Surrogate-model predictions

zinc-blende SiGe, Au_Ge-N_i complex, an ordered alloy | ML-predicted HSE06 | stabilization energy of the pair in Au_Ge(-1) + N_i(0) → Au_Ge–N_i(-1): 1.01 eV
polar orthorhombic HfO2, Li_i defect in the first coordination shell of C substituting for O | ML-predicted HSE06 | binding energy (positive if they attract) (Fermi level at the host's own trapped hole's level): -0.97 eV
cubic Sc2O3, Fe on Sc's site next to Na on Sc's site | ML-estimated HSE06 | E_B (neutral): 0.87 eV
Al2O3 [C2/m], Bi on interstitial sites in charge state -1, θ-phase | ML-predicted r2SCAN | energy barrier for diffusion (excluding formation): 0.96 eV
rock-salt MgO, Ga on Mg's site next to Mn on Mg's site | ML-predicted HSE06 | binding energy (Fermi level at the valence band's top): -0.99 eV
diamond cubic Si [Fd-3m], Au_Si-Pt_Si pair | surrogate HSE06 (remark: shallow levels aren't counted) | ε(0/-1) referenced to the valence band edge: 0.57 eV
monoclinic Ga2O3, 1NN complex of Re at a site normally held by Ga with Ti at a site normally held by Ga | ML-HSE06 | complex binding energy with E_F at the conduction band's bottom: 0.05 eV
bixbyite Y2O3, La-on-Y substitution next to a single Cl atom replacing O | estimated HSE06 | pair binding energy (Cl_O(-1) + La_Y(0) → Cl_O–La_Y(-1)): 0.28 eV
diamond (C), nearest-neighbour configuration of one K atom in place of a host C atom and a single N atom replacing C | estimated HSE06 (remark: shallow levels aren't counted) | -1/-2 level relative to the VBM: 3.23 eV
zinc-blende CdTe, Hf in place of one Cd atom next to Se on the Te site | ML-predicted HSE06 | pair binding energy at total charge +2: 0.04 eV
bulk 2H-MoS2, Si on Mo's site next to interstitial Cr | ML-predicted HSE06 | energy lowering upon pairing, Si_Mo(-2) + Cr_i(+1) → Si_Mo–Cr_i(-1): 1.58 eV
fluorite CeO2, Mo substituting for Ce adjacent to C occupying one O site | surrogate HSE06 | complex binding energy, C_O(-1) + Mo_Ce(+1) → C_O–Mo_Ce(0): 2.11 eV
wurtzite GaN, vacancy of N next to interstitial Li | ML-predicted HSE06 (remark: shallow levels aren't counted) | ε(+1/0) above the valence band maximum: 2.41 eV
α-quartz GeO2 [P3121], Hf_Ge substitutional defect next to the Fe interstitial | ML-HSE06 | binding energy (positive if they attract) (Hf_Ge(0) + Fe_i(+1) → Hf_Ge–Fe_i(+1)): 0.22 eV
zinc-blende GaAs, Cr on interstitial sites, q = +3 | ML-HSE06 | migration energy: 1.3 eV
Hf0.5Zr0.5O2 in hafnia's polar orthorhombic form, with Hf and Zr in alternate (001) planes, complex of Ta substituting for Hf and an interstitial Mn atom at nearest-neighbour separation | ML-predicted HSE06 | binding energy when E_F lies at the conduction band's bottom: 0.26 eV
Si2N2O [Cmc21], C on Si's site next to P on Si's site | ML-HSE06 | complex binding energy for total charge -1: 1.32 eV
WSe2 [P63/mmc], La migration by the interstitial mechanism, bulk 2H, charge +3 | surrogate r2SCAN | rate-limiting migration barrier: 1.71 eV
Y3Al5O12, Br_O bound to a nearest-neighbour O vacancy with charge -1, garnet | ML-estimated r2SCAN | migration barrier: 3.63 eV
bixbyite In2O3, C_i-Cu_i pair | ML-estimated HSE06 | neutral complex dissociation energy: 1 eV
GaSb, F_i in charge state +1, zinc-blende | ML-predicted r2SCAN | hopping barrier for long-range diffusion: 0.87 eV
zinc-blende AlAs, interstitially diffusing Zr, q = +2 | estimated r2SCAN | migration barrier: 1.75 eV
crystalline InGaZnO4, with Ga and Zn ordered in rows, nearest-neighbour pair of Hf substituting for In and the Zn_i defect | ML-estimated HSE06 | binding energy for E_F pinned at mid-gap: -0.49 eV
bulk hexagonal BN, one N atom in place of a host B atom and a vacant N site on neighbouring sites | ML-HSE06 | binding energy of the neutral pair: 2.97 eV